ClGaI (C2/m, No. 12)
functional: ML-r²SCAN+rVV10
hole effective mass m_p*: 1.0 m₀